Estimates, from a fitted model

ML-estimated bulk modulus [GPa]
Ce2GeTeO4: 96
Mo3Ni2C0.32N0.68 [P4132]: 345
yttrium molybdenum phosphide YMoP3: 137
nickel gallium silicide Ni4Ga9.92Si2.08: 115
cadmium manganese telluride Cd0.89Mn0.11Te: 40.3
samarium lutetium beryllium hydride Sm2Lu6Be3H30: 72
TaWF4: 90
Y2ScSbO7: 173